## Ba3As2PdPtO9 (space group C2/m), neutral Pd vacancy, Pd-rich
ML-r²SCAN results
formation energy: 1.71 eV

## Ni7 Sc2 (space group C2/m)
ML-r²SCAN results
plasma frequency ω_p: 3.18 eV

## Cr3 Ge4 Sc2 (space group P2₁/c)
ML-r²SCAN results
plasma frequency ω_p: 1.35 eV

## ZrSnGe2O7 (space group C2)
ML-r²SCAN results
shear modulus G: 46.9 GPa

## P4/nmm PrSF(001) on P212121 BaSiO3(001)
ML-r2SCAN+rVV10 with HSE06 band edges results
remark: 4f levels left out
valence band offset of the film with respect to the substrate: 1.23 eV

## Sn (space group I41/amd), dilute Ga solute
ML-r²SCAN results
solution energy relative to the elemental solute: 0.26 eV

## As1 In1 Ti1 (111) surface (space group F4̄3m)
ML-r²SCAN results
r²SCAN ΔE_ads(S): -1.77 eV

## HoN(100)/CdSiAs₂(110) stack
ML-r2SCAN+rVV10 with HSE06 band edges results
remark: 4f levels left out
valence band offset of the film with respect to the substrate: -0.34 eV

## Li16V3S11 (space group R-3m)
ML-r²SCAN results
K_0: 51.9 GPa

## non-crystalline Si₀.₅₇Ba₀.₂₅Al₀.₁₂B₀.₀₆O₀.₇₈N₀.₅₉
ML-r2SCAN+rVV10 results
remark: a learned potential made the glass
mass density (ρ): 3.59 g/cm^3

## wurtz-kesterite Ag₂ZnSiS₄, point defect N_{S}
ML-DD-RSH-CAM results
remark: further charges may be stable
(0/+) charge transition level above the VBM: 0.45 eV

## C13H13NO2 (space group P21), (100) surface
ML-r2SCAN+rVV10 results
surface formation energy: 0.10 J/m^2